Surrogate-model predictions

| Compound | Functional | Remark | Result |
|---|---|---|---|
| Cmcm ScGe2(010) on P213 FeSi(100) | estimated r2SCAN+rVV10 | this method failed a lab check: work of separation | separation work 3.1 J/m2 |
| Tl(0001) on a GeO₂(100) (rutile type) substrate | estimated r2SCAN+rVV10 | this method failed a lab check: a work of adhesion's change between two substrates | ideal work of separation (W_sep) 0.6 J/m2 |
| Fm-3m TiN(100) on Pm-3n W(110) | estimated r2SCAN+rVV10 | - | separation work 2.7 J/m2 |
| Ga₂Se₃(010) (Cc) with an YIr₂(110) (Fd-3m) overlayer | estimated r2SCAN+rVV10 | this method failed a lab check: work of separation | separation work 2.3 J/m2 |